Neural-network predictions for known or invented materials (not simulated directly):

formula & space group & case & functional & remark & result \\
\hline
Ti₄Rh₇Si₆ & Im-3m & - & ML-r²SCAN & - & real part of the relative permittivity at 633 nm 9 \\
YEuS₃ & P2₁/m & - & ML-HSE & - & refraction index 2.5 \\
BaZn₂Zr₂O₇ & Imm2 & - & ML-r²SCAN & - & largest longitudinal piezoelectric stress constant 1.8 C m⁻² \\
Pd₃CoPt₂ & Cmmm & - & ML-r²SCAN & - & CIELAB lightness L* 87 \\
Yb3Ge5 on Cd2SeTe(110) & - & - & ML-r2SCAN with HSE06 band edges & this method failed a lab check & p-type barrier height 1.4 eV \\
Ca₂TaSbO₆ & P2₁/m & at 300 K & ML-r2SCAN+U & - & lattice thermal conductivity κl in the c direction 2.3 W/mK \\
SrMo2O4(PO4)2 & P21/c & - & ML-r²SCAN & - & ionic dielectric constant 8 \\
Ni₉Nb₂Ga & P4/mmm & - & ML-r²SCAN & - & interband imaginary permittivity ε″ at 5 eV 7.6 \\
copper aluminum oxide (01-12) (R-3m) grown on strontium zirconate (010) (Pnma) & - & - & ML-r2SCAN+rVV10 & - & interface dipole 1.2 eV \\
PaO(AsO₄) & P4/n & - & ML-r²SCAN & - & vibrational contribution to the free energy at 50 K 70 meV per atom \\
V3B2 & Pn-3m & - & ML-r²SCAN & - & magnetic moment per atom 0.00 μB/atom \\
Si₃SnGe₂S₄ & C2 & - & ML-r2SCAN+rVV10 shifted to the HSE06 gap & - & refractive index nc at 589 nm 3.6 \\
Y₃Mg₃Pd₂Ga & P-62m & - & ML-r²SCAN & - & DOS at the Fermi level 0.7 per eV per atom \\
V₂Mn₅Co₂S₃ & P-3m1 & - & ML-r²SCAN & - & V/N 15 Å^3/atom \\
Ga₅Cu₁₀Ni₃Pt₂ & Cmme & - & ML-r²SCAN & - & unscreened plasma energy of the conduction electrons 5.1 eV \\
Y₃TaO₇ & Pban & - & ML-r²SCAN & - & θD 516 K \\